Estimated by a model fitted to DFT

Formula  Theory  Remark  Work of interfacial separation [J/m^2]
HgPo (110)/Au (111)  estimated r²SCAN+rVV10  -  1.5
Mo2C (010)/Zr (0001)  estimated r²SCAN+rVV10  -  4.8
SrMg (100)/MgO (100)  estimated r²SCAN+rVV10  this method failed a lab check: work of separation  0.6
Nb3Au (110)/NaH (100)  estimated r²SCAN+rVV10  this method failed a lab check: work of separation  1.3
ZrGe (001)/Ir3Si4 (100)  estimated r²SCAN+rVV10  -  2.5
TbHg (100)/ZnSiO3 (110)  estimated r²SCAN+rVV10  this method failed a lab check: work of separation  2.4
Ba3As14 (010)/RbHoSe2 (10-11)  estimated r²SCAN+rVV10  -  0.5
LiZn (111)/Li (111)  estimated r²SCAN+rVV10  -  1.1
Fm-3m ErAs(100) on Cmcm VB(010)  estimated r²SCAN+rVV10  -  2.6
Pt (110)/MnTiO3 (01-12)  estimated r²SCAN+rVV10  this method failed a lab check: work of separation  1.7
K2MgH4 (001)/AlInAs2 (100) [zincblende (110)]  estimated r²SCAN+rVV10  -  0.5
MgF2 (100)/CaSe (100)  estimated r²SCAN+rVV10  -  0.4